Task: estimate the ML-r²SCAN result for Ta5In12B2Rh5 in P2/m.
Answer: plasma frequency 2.7 eV

Task: estimate the ML-r²SCAN result for CeP<sub>6</sub>N<sub>12</sub>H<sub>4</sub> in No. 42.
Answer: plasma frequency 0.4 eV

Task: estimate the ML-r²SCAN result for calcium platinum aluminum germanide (Ca<sub>3</sub>PtAl<sub>3</sub>Ge<sub>2</sub>) in No. 189.
Answer: plasma frequency 3.2 eV

Task: estimate the ML-r²SCAN result for Nb8Ge in Fmmm.
Answer: plasma frequency 3.7 eV

Q: What does ML-r²SCAN give for Ni2Pt8Zn in C2/m?
A: The plasma frequency is 3.4 eV.

Task: estimate the ML-r²SCAN result for intermetallic Y<sub>12</sub>Cu<sub>6</sub>Sn in No. 204.
Answer: plasma frequency 1.6 eV

Q: What does ML-r2SCAN+rVV10 give for platinum nickel telluride (PtNi<sub>3</sub>Te<sub>8</sub>) in No. 12?
A: The plasma frequency is 4.1 eV.

Q: What does ML-r²SCAN give for intermetallic LiNi<sub>2</sub>Al<sub>4</sub> in No. 166?
A: The plasma frequency is 6.4 eV.

Q: What does ML-r²SCAN give for Y<sub>7</sub>Sc<sub>8</sub>InSi<sub>7</sub>SnTe<sub>8</sub> in No. 63?
A: The plasma frequency is 1.9 eV.

Task: estimate the ML-r²SCAN result for intermetallic ZrSnCr<sub>4</sub> in No. 216.
Answer: plasma frequency 2.1 eV

Task: estimate the ML-r²SCAN result for MgTa<sub>2</sub>Ga<sub>4</sub>Fe<sub>4</sub>Sn in No. 216.
Answer: plasma frequency 1.6 eV

Task: estimate the ML-r²SCAN result for W2PdC in Cmcm.
Answer: plasma frequency 4.3 eV

Task: estimate the ML-r2SCAN+rVV10 result for AgGe<sub>9</sub>Te<sub>24</sub> in No. 6.
Answer: plasma frequency 1.7 eV

Q: What does ML-r²SCAN give for intermetallic Ta<sub>3</sub>V<sub>2</sub>Ga<sub>4</sub> in No. 164?
A: The plasma frequency is 2.6 eV.

Q: What does ML-r²SCAN give for CaPd6Sb6 in Immm?
A: The plasma frequency is 3.5 eV.

Task: estimate the ML-r²SCAN result for Y<sub>3</sub>Ti<sub>6</sub>SiC<sub>2</sub> in No. 166.
Answer: plasma frequency 2.1 eV

Task: estimate the ML-r2SCAN+rVV10 result for intermetallic Sc<sub>3</sub>NiSn<sub>2</sub> in No. 62.
Answer: plasma frequency 1.6 eV

Q: What does ML-r²SCAN give for intermetallic MnPt<sub>3</sub>Ga in No. 15?
A: The plasma frequency is 3.6 eV.

Task: estimate the ML-r²SCAN result for NiAsP in No. 31.
Answer: plasma frequency 4.0 eV

Q: What does ML-r²SCAN give for LuAsSn in No. 62?
A: The plasma frequency is 2.8 eV.

Q: What does ML-r²SCAN give for intermetallic Sc<sub>8</sub>MgNi<sub>2</sub> in No. 8?
A: The plasma frequency is 1.4 eV.

Q: What does ML-r²SCAN give for Ba<sub>3</sub>Mg<sub>3</sub>Ta<sub>3</sub>Co<sub>16</sub>Ag<sub>3</sub> in No. 62?
A: The plasma frequency is 2.0 eV.

Q: What does ML-r²SCAN give for Sr2Ca8Mg in P4/mmm?
A: The plasma frequency is 2.9 eV.

Task: estimate the ML-r²SCAN result for Ru2Co3Ga4 in Fmmm.
Answer: plasma frequency 3.7 eV

Task: estimate the ML-r²SCAN result for ordered Hf<sub>1.5</sub>Zr<sub>0.5</sub>Re in No. 65.
Answer: plasma frequency 4.7 eV

Q: What does ML-r²SCAN give for intermetallic Mg<sub>2</sub>Zn<sub>3</sub>Ga in No. 8?
A: The plasma frequency is 6.3 eV.

Q: What does ML-r²SCAN give for W<sub>4</sub>Cr<sub>3</sub>Rh<sub>12</sub>IrAu<sub>8</sub> in No. 5?
A: The plasma frequency is 2.5 eV.

Task: estimate the ML-r²SCAN result for intermetallic Ca<sub>3</sub>Pd<sub>4</sub>Pb<sub>13</sub> in No. 223.
Answer: plasma frequency 3.1 eV

Q: What does ML-r²SCAN give for zinc chromium nitride (ZnCrN) in No. 8?
A: The plasma frequency is 2.6 eV.

Task: estimate the ML-r²SCAN result for sodium chromium telluride (NaCr<sub>2</sub>Te<sub>4</sub>) in No. 115.
Answer: plasma frequency 2.6 eV

Task: estimate the ML-r2SCAN+rVV10 result for ordered NbTe<sub>0.5</sub>S<sub>1.5</sub> in No. 44.
Answer: plasma frequency 2.1 eV

Q: What does ML-r²SCAN give for Co2PrGe8 in Pbam?
A: The plasma frequency is 2.6 eV.